ML-r2SCAN+rVV10 with HSE06 band edges predicts that the Br_Se defect in Ge4Se9 in Pca21, orthorhombic (remark: further charges may be stable) has a charge-state transition level (+/0) referenced to the VBM of 1.22 eV.

ML-HSE06 gives the C_O defect in tetragonal calcium wolframate (remark: further charges may be stable) a charge-state transition level (+/0) referenced to the VBM of 3.23 eV.

ML-r2SCAN+rVV10 with HSE06 band edges gives the N_F defect in F2NSb in Cmc21, orthorhombic (remark: further charges may be stable) a charge-state transition level (+/0) referenced to the VBM of 1.36 eV.

ML-r2SCAN with HSE06 band edges gives the Ca_Tb defect in alpha-diterbium trisulfide (remark: further charges may be stable; 4f levels left out) a charge-state transition level (+/0) referenced to the VBM of 0.12 eV.